ML estimates for known or invented materials (not simulated directly):

ML-HSE06 gives orthorhombic AlN₆Ta₃ in Pnma, orthorhombic a predicted Eg of 1.9 eV.

ML-r2SCAN+rVV10 gives Rb2S in Pnma (remark: without LO-TO splitting) a maximum zone-center phonon frequency (no LO-TO splitting) of 190 cm⁻¹.

ML-r2SCAN+U gives the (11-2) facet of monoclinic Ba₂MnO₆Sn in P2₁/c, monoclinic a surface energy γ of 1.2 J/m2.

ML-r2SCAN, from the Fermi surface predicts that rhombohedral BiSeY₂ in R-3m, rhombohedral has a mean free-carrier plasma frequency ωpl of 4.0 eV.